ML-r²SCAN+rVV10 gives Ba₂GeSe₃ (No. 15) an E_CB2 − E_CB1 of 0.1 eV.

ML-r2SCAN predicts that Sr₂TiOF₆ (No. 9) has an E_CB2 − E_CB1 of 0.0 eV.

ML-r2SCAN gives Zr3TiO8 (P1) an E_CB2 − E_CB1 of 0.0 eV.

ML-r2SCAN predicts that K₂HgBi (No. 15) has an E_CB2 − E_CB1 of 0.3 eV.

ML-r²SCAN+rVV10 gives Fr₃RbMo₂S₈ (No. 164) an E_CB2 − E_CB1 of 0.0 eV.

ML-r2SCAN gives RbLiNiSe₂ (No. 119) an E_CB2 − E_CB1 of 1.4 eV.

ML-r²SCAN+rVV10 predicts that C₁₄H₁₈Cl₂N₆O₆ (No. 2) has an E_CB2 − E_CB1 of 0.1 eV.

ML-r²SCAN+rVV10 predicts that Sr₂CdAsP (No. 36) has an E_CB2 − E_CB1 of 0.5 eV.

ML-r²SCAN+rVV10 predicts that IBrF₆ (No. 89) has an E_CB2 − E_CB1 of 0.1 eV.

ML-r²SCAN+rVV10 predicts that mercuric bromide (No. 60) has an E_CB2 − E_CB1 of 0.5 eV.

ML-r²SCAN+rVV10 gives ZnAl₂S₃Se (No. 1) an E_CB2 − E_CB1 of 0.4 eV.

ML-r2SCAN gives SrTiWO₆ (No. 163) an E_CB2 − E_CB1 of 0.0 eV.

ML-r2SCAN predicts that KAsIF3 (P-1) has an E_CB2 − E_CB1 of 0.1 eV.

ML-r²SCAN+rVV10 predicts that Rb₂TaOCl₅ (No. 11) has an E_CB2 − E_CB1 of 0.1 eV.

ML-r2SCAN predicts that CdY₄Si₃O₁₃ (No. 173) has an E_CB2 − E_CB1 of 0.6 eV.

ML-r2SCAN predicts that Ni₃CdO₄ (No. 47) has an E_CB2 − E_CB1 of 2.0 eV.